Throughout this document, values are a machine-learned model's estimates of what the named functional would produce, not calculations or measurements. Some random noise has been added.

ML-HSE06 hybrid DFT sequential binding energy (energy with which the preformed neutral cluster holds one further neutral interstitial) for an extra C atom between lattice sites bound to the vacancy-dopant cluster In2V in diamond-cubic germanium (Fd-3m): about 4.33 eV.
Method: ML-HSE06 hybrid DFT; property: binding energy Eb (neutral defects, energy released on pairing); structure: interstitial N next to interstitial Zr in zinc-blende SiGe (F-43m, an ordered alloy); value: 2.40 eV.
The ML-HSE06 hybrid DFT data give the pairing energy (> 0 is attractive) for neutral defects for interstitial B next to interstitial Ru in zinc-blende SiGe (F-43m, an ordered alloy) as about 1.6 eV.
If you need the binding energy E_b for neutral defects (> 0 is attractive) for the Naᵢ–Ta_Ge center in Ge, ML-HSE06 hybrid DFT gives 0.7 eV.
